Q: What does ML-r²SCAN give for a W3Nb gate on a-SiO2 (remark: a learned potential made the glass)?
A: The unrelaxed work of adhesion is 2.1 J/m2.

Q: What does ML-r²SCAN give for HfSn on amorphous ZrO2 (remark: a learned potential made the glass)?
A: The unrelaxed work of adhesion is 2.1 J/m2.